ML-r²SCAN gives tetragonal BaLa3CrTe3 (P4/mmm) a bulk elastic modulus of 45.0 GPa.
ML-r2SCAN+rVV10 gives rhombohedral NaHf2(PO4)3 (R-3c) a bulk elastic modulus of 116 GPa.
ML-r²SCAN predicts that Zn2TiGa (Pmma) has a bulk elastic modulus of 111 GPa.
ML-r²SCAN predicts that rhombohedral ordered MgTe0.2S0.8 (R3m) has a bulk elastic modulus of 54 GPa.